Estimates for ideal, clean interfaces

compound, theory, remark, separation work [J/m2]
Au(100) with an IrO2(101) overlayer, surrogate r²SCAN+rVV10, -, 1.47
Y2BiO2(101) with a Dy(10-10) overlayer, surrogate r²SCAN+rVV10, -, 2.1
rhombohedral InSe(0001) with a V3Sn(100) overlayer, surrogate r²SCAN+rVV10, this method failed a lab check: work of separation, 1.48
SrNb2O6(010) with an Ir2Si(001) overlayer, surrogate r²SCAN+rVV10, this method failed a lab check: work of separation, 1.51
PtTe(0001) with a Co2FeAl(100) overlayer, surrogate r²SCAN+rVV10, -, 2.16
Ra(110) with a Ni2Si(001) overlayer, surrogate r²SCAN+rVV10, -, 2.14
Gd3GaO6(110) with a NdPt2(100) overlayer, surrogate r²SCAN+rVV10, this method failed a lab check: work of separation, 1.86
ZnTe(111)A with a Sb2TeSe2(0001) overlayer, surrogate r²SCAN+rVV10, -, 0.3
hexagonal GaN(10-10) with a Fe2B(101) overlayer, surrogate r²SCAN+rVV10, this method failed a lab check: work of separation, 2.3
Ca2Si(001) with a Li2ZrF6(10-10) overlayer, surrogate r²SCAN+rVV10, -, 0.51
I4/m Hf5Te4(110) on P-3m1 Ag2F(10-10), surrogate r²SCAN+rVV10, -, 1.61
Sb2S3(100) with a NaInS2(10-14) overlayer, surrogate r²SCAN+rVV10, -, 0.31
P21/m TaSe3(001) on R-3 Ba2BiSbO6(10-14), surrogate r²SCAN+rVV10, this method failed a lab check: work of separation, 0.5
NbC(100) with a Mo5Ge3(110) overlayer, surrogate r²SCAN+rVV10, -, 2.58
F-43m InP(111)B on R-3m KLaTe2(0001), surrogate r²SCAN+rVV10, -, 0.45
SrTiO3(100) with a Ba3As2O8(01-15) overlayer, surrogate r²SCAN+rVV10, -, 1.08